formula & symmetry & case & theory & remark & result \\
\hline
AgCa on amorphous ZrO2 & - & - & ML-r²SCAN & a learned potential made the glass; this method failed a lab check & gate electrode EWF 3.55 eV \\
cubic SnIrMgSc & #216 & copper interstitial & ML-HSE06 & further charges may be stable & (+/0) donor level above the valence band 0.98 eV \\
BaZr2Au3 & P6/mmm & (10-10) surface & ML-r²SCAN & - & surface energy σ 0.90 J/m2 \\
triclinic Bi6H16C13S5O19 & #2 & - & ML-HSEsol & - & estimated energy band gap 3.16 eV \\
monoclinic MgSi2Ag2S5 & #14 & - & ML-r²SCAN+rVV10 & - & formation energy -0.71 eV/atom \\
trigonal Ca4GeC3F24 & #157 & - & ML-r²SCAN+U and HSE06 & - & static εr 5.05 \\
trigonal Ta6Si2O11 & #164 & - & ML-r²SCAN & - & estimated energy band gap 0.30 eV \\
CaMgSn2O6 & F-43m & - & ML-HSE06 & - & optical permittivity ε_opt 3.29 \\
P63mc CdSe(0001)A covered by R3m InSe(0001) & - & - & ML-r²SCAN+rVV10 & this method failed a lab check & ideal work of separation 0.27 J/m2 \\
K4CdCl6 & Fmm2 & - & ML-r²SCAN+rVV10 & without LO-TO splitting & top zone-centre optical mode 232 cm⁻¹ \\
R-3m NaYS2(10-14) covered by P41212 Ti5Si4(101), fit 2 & - & - & ML-r²SCAN+rVV10 & this method failed a lab check & ideal work of separation 1.12 J/m2 \\
melt-quenched amorphous Si20.2B12.5Zn4O63.2 & - & - & ML-r²SCAN with HSE06's shift & a learned potential made the glass; this method failed a lab check & estimated Eg (Tauc) 6.20 eV \\